Estimated by a model fitted to DFT

Within estimated r2SCAN+rVV10, niobium(110) deposited on Cu2CdGeTe4(110) (remark: this method failed a lab check: work of separation) is found to have a work of separation of 2.64 J m-2.
TiW(110) [bcc (110)] deposited on silver gallium telluride (101) was studied in estimated r2SCAN+rVV10 (remark: this method failed a lab check: work of separation), where its work of separation equals 2.27 J m-2.